Calculated results with some random noise added

wurtzite AlN (P63mc), Be on Al's site next to interstitial H
functional: approximate HSE
E_b (energy released on pairing) for Be_Al^- + H_i^+ → (Be_Al–H_i)^0: 1.82 eV

monoclinic hafnium(IV) oxide, C–W complex (C_O–W_Hf)
functional: approximate HSE
remark: C_O–W_Hf can rearrange into a lower defect
E_b (energy released on pairing) for neutral pair from neutral constituents: 3.93 eV

beta-Ga2O3 (C2/m), Hf on Ga's site next to a vacancy of Ga
functional: approximate HSE
remark: Hf_Ga–v_Ga can rearrange into a lower defect; v_Ga can rearrange into a lower defect
E_b (energy released on pairing) for neutral pair from neutral constituents: 3.9 eV